Estimates, from a fitted model

Table. ML-estimated volume per atom [Å³].
GaHRu₂O₆, 9.80
SrSb₂H₂F₁₄, 14.04
Al₃Te₂C₉O₉, 18.20
CuNi2IrO6, 9.99
CsSr₂Ti₃H₂C₃O, 15.81
C₁₂H₈Br₂CdN₄Se₂, 13.88
Ca₂Cu₂S (P4/mbm), 21.0
Sr₂Zn₂AlF₁₂, 12.79
Hg₂H₆C₆IN₉, 14.74
Li₀.₃Rb₀.₇CrSi₂O₆, 12.10
AgGeSeN, 19.75
Ta3Al1.6N0.4B, 14.00
Y₅BrO₁₀, 13.81
CaI2O8, 14.10
SnSb₂O₇ (C2/c), 11.76
Rb₂Hf₄O₉, 14.79
Li₀.₀₈Hg₀.₉₂Au₂F₈, 15.31
SSeSm₂Te₄, 27.4
Ag₂PtS₃, 19.35
NaZnCO3Br, 17.15
LuSi₃, 16.70
CsO₃V₃, 14.35
NiIn₂Se₄, 24.7
AlS, 20.9